These calculated values have been blurred a little, so none is exact.

With approximate PBE0, the binding energy Eb (isolated defects minus complex) for Be_B⁻¹ + V_N⁰ -> (Be_B–V_N)⁻¹ for beryllium incorporated on the boron sublattice adjacent to a nitrogen-site vacancy (Be_B–V_N) in h-BN is 1.62 eV.
Q: What is the approximate r²SCAN impurity energy in bulk GaP relative to bulk silicon for the F interstitial at the interface between GaP and the Si(001) substrate (impurity sheet density 1.69×10¹⁴ cm⁻²)? A: about 0.0 eV.
In the case of aluminum incorporated on the zinc sublattice adjacent to a selenium-site vacancy (Al_Zn–V_Se) in cubic ZnSe (remark: the host may rearrange around Al_Zn–v_Se(-1)), the transition level ε(+1/-1) measured down from the CBM from approximate HSE06 is about 0.14 eV.
The metastable transition level ε(+4/+3) measured down from the CBM that approximate HSE06 assigns to nitrogen incorporated on the oxygen sublattice adjacent to strontium incorporated on the lanthanum sublattice (N_O–Sr_La) in rhombohedral LaAlO3 is 4.35 eV.
The approximate r²SCAN+rVV10 with HSE06 band edges p-type Schottky barrier for the ZrIr3 (100)/InGa3N4 (010) [wurtzite (11-20)] contact (remark: this method failed a lab check: a barrier's change between two metals on one substrate) is 1.36 eV.
